Estimated by a model fitted to DFT

Within ML-predicted r2SCAN+rVV10, a film of hexagonal NbAu2 (11-20) on WC-type ZrTe (11-20) is found to have a separation work of 2.23 J m-2.
Within ML-predicted r2SCAN+rVV10, a film of tetragonal MnGa (001) on orthorhombic CrB (021) is found to have a separation work of 5.94 J m-2.
CuZn(110) on MgO(001) (rock salt structure) was studied in ML-predicted r2SCAN+rVV10 (remark: this method failed a lab check: a work of adhesion's change between two substrates), where its ideal work of separation (W_sep) equals 0.64 J m-2.
Within ML-predicted r2SCAN+rVV10, a film of AlB2-type YSi2 (10-11) on cubic BaSnO3 (100) (remark: this method failed a lab check: work of separation) is found to have a separation work of 1.68 J m-2.
a film of tetragonal CoGa3 (001) on CsCl-type LiTl (110) was studied in ML-predicted r2SCAN+rVV10, where its separation work equals 1.79 J m-2.
Within ML-predicted r2SCAN+rVV10, Sc (0001) in contact with rock salt-structured TaN (110) (remark: this method has passed no lab check, and failed one on pairs that react) is found to have an ideal work of separation (W_sep) of 4.18 J m-2.
Ir(111) on C-ended Ti3AlC(001) (antiperovskite structure) was studied in ML-predicted r2SCAN+rVV10 (remark: this method has passed no lab check, and failed one on pairs that react), where its ideal work of separation (W_sep) equals 4.6 J m-2.
Within ML-predicted r2SCAN+rVV10, a film of orthorhombic Fe3Al2Si4 (021) on orthorhombic Ag2SeO4 (111) (remark: this method failed a lab check: work of separation) is found to have a separation work of 2.09 J m-2.
Within ML-predicted r2SCAN+rVV10, a film of hexagonal Zr3Al3C5 (0001) on cubic NiAl (110) is found to have a separation work of 2.98 J m-2.
Within ML-predicted r2SCAN+rVV10, a film of phase III KNO3 (11-20) on trigonal SrMg2Bi2 (0001) is found to have a separation work of 0.52 J m-2.
a film of TaN (11-20) [P-62m] on cubic CrN (100) was studied in ML-predicted r2SCAN+rVV10 (remark: this method failed a lab check: work of separation), where its separation work equals 2.84 J m-2.
a film of cubic YPt3 (100) on cubic GeTe (110) was studied in ML-predicted r2SCAN+rVV10 (remark: this method failed a lab check: work of separation), where its separation work equals 2.62 J m-2.
a film of tetragonal Ta2Ni (101) on rock-salt MgO (100) was studied in ML-predicted r2SCAN+rVV10 (remark: this method failed a lab check: work of separation), where its separation work equals 1.47 J m-2.
a film of tetragonal Nb5Se4 (100) on tetragonal Y2BiO2 (101) was studied in ML-predicted r2SCAN+rVV10, where its separation work equals 0.42 J m-2.
CuPd (110) in contact with ZrSi (210) was studied in ML-predicted r2SCAN+rVV10 (remark: this method has passed no lab check, and failed one on pairs that react), where its ideal work of separation (W_sep) equals 3.44 J m-2.
Within ML-predicted r2SCAN+rVV10, a film of trigonal MgI2 (0001) on rhombohedral Sr2NI (0001) is found to have a separation work of 0.14 J m-2.
Within ML-predicted r2SCAN+rVV10, a film of monoclinic Y2SiO5 (11-1) on monoclinic Te2O5 (100) is found to have a separation work of 1.48 J m-2.
Within ML-predicted r2SCAN+rVV10, a film of antiperovskite Ti3AlC (110) on M-LiTa3O8 (110) (remark: this method failed a lab check: work of separation) is found to have a separation work of 3.05 J m-2.
a film of cubic CoSi2 (110) on orthorhombic Na2PtO2 (011) was studied in ML-predicted r2SCAN+rVV10 (remark: this method failed a lab check: work of separation), where its separation work equals 0.8 J m-2.
Within ML-predicted r2SCAN+rVV10, Fm-3m Al(100) on R-3m LiPb(11-20) is found to have a separation work of 1.14 J m-2.
a film of β-W (110) on cubic ScPd3 (111) was studied in ML-predicted r2SCAN+rVV10, where its separation work equals 4.15 J m-2.
Pnma NiGe(001) on Fd-3m LaRh2(100) was studied in ML-predicted r2SCAN+rVV10, where its separation work equals 3.5 J m-2.
Within ML-predicted r2SCAN+rVV10, Fm-3m ZrC(100) on P4/nmm BaHBr(001) (remark: this method failed a lab check: work of separation) is found to have a separation work of 0.39 J m-2.
Within ML-predicted r2SCAN+rVV10, Pm-3m YB6(111) on P63/mmc Ti(0001) is found to have a separation work of 4.24 J m-2.
Within ML-predicted r2SCAN+rVV10, a film of WC-type ZrTe (10-11) on cubic Nb3Sn (110) is found to have a separation work of 3.11 J m-2.
Ce (001) in contact with VSi2 (0001) was studied in ML-predicted r2SCAN+rVV10 (remark: this method has passed no lab check, and failed one on pairs that react), where its ideal work of separation (W_sep) equals 2.97 J m-2.
a film of C15 LuIr2 (100) on rhombohedral KLaO2 (10-14) was studied in ML-predicted r2SCAN+rVV10 (remark: this method failed a lab check: work of separation), where its separation work equals 1.51 J m-2.
Within ML-predicted r2SCAN+rVV10, Pnma BaCl2(100) on P63/mmc BaNiO3(11-20) is found to have a separation work of 1.05 J m-2.
Within ML-predicted r2SCAN+rVV10, Sr (111) in contact with InTaO4 (010) (remark: this method failed a lab check: a work of adhesion's change between two substrates) is found to have an ideal work of separation (W_sep) of 2.37 J m-2.
Within ML-predicted r2SCAN+rVV10, a film of tetragonal Ga2Te5 (100) on trigonal SrMg2As2 (10-11) is found to have a separation work of 0.38 J m-2.
a film of hexagonal InGaO3 (0001) on palmierite-type Ba3P2O8 (0001) was studied in ML-predicted r2SCAN+rVV10, where its separation work equals 0.54 J m-2.
a film of hexagonal Ho (10-10) on tetragonal Ti4O5 (100) was studied in ML-predicted r2SCAN+rVV10, where its separation work equals 2.9 J m-2.